Surrogate-model predictions

ML-predicted HSE06 hybrid DFT gives the B–Si complex (B_In–Si_In) in bixbyite indium oxide (Ia-3, #206) (remark: shallow levels aren't counted) a transition level above valence band (+3/+2) of 0.14 eV.

ML-HSE06 hybrid DFT predicts that Sc on Al's site next to Si on Al's site in α-Al2O3 (R-3c) (remark: shallow levels aren't counted) has a transition level above valence band (-1/-3) of 7.75 eV.

ML-estimated HSE06 hybrid DFT predicts that the Ge–W complex (Ge_Sn–W_Sn) in alpha-tin monoxide (P4/nmm, #129) (remark: shallow levels aren't counted) has a transition level above valence band (+1/0) of 0.56 eV.

ML-estimated HSE06 hybrid DFT gives the C–Co complex (C_i–Co_i) in c-silicon (remark: shallow levels aren't counted) a transition level above valence band (0/-1) of 0.87 eV.